ZrNbWN5 (Pbca), Si on N's site; ML-r2SCAN with HSE06 band edges (remark: further charges may be stable); acceptor ionization energy (0/-) 1.78 eV
SrAg2GeSe4 (I222), Se on Ag's site; ML-r2SCAN+rVV10 with HSE06 band edges (remark: further charges may be stable); acceptor ionization energy (0/-) 0.00 eV